Estimates from a network trained on simulations for known or invented materials:

ML-r²SCAN+rVV10 run on CdF2(111)/Ca3AsN(100) interface (remark: this method failed a lab check) finished: work of interfacial separation = 1.23 J/m^2
ML-r2SCAN meta-GGA run on amorphous Si74La15Ti11 oxide (remark: a learned potential made the glass) finished: predicted gap with tail states = 3.55 eV
ML-r2SCAN meta-GGA run on CsRbUO4 (I4mm) finished: formation energy from the elements = -2.83 eV per atom
ML-r²SCAN and r²SCAN+rVV10 run on Lu2MgZrS6 (C2/m) finished: low-frequency dielectric constant = 18.6